| formula | method | remark | work of separation [J/m²] |
|---|---|---|---|
| Pt<sub>3</sub>Sn (111) on a BaO-terminated BaTiO<sub>3</sub> (001) substrate | ML-r²SCAN+rVV10 | this method failed a lab check | 0.79 |
| Sn(100) on BeAl2O4(100) (olivine structure) | ML-r²SCAN+rVV10 | this method failed a lab check | 0.93 |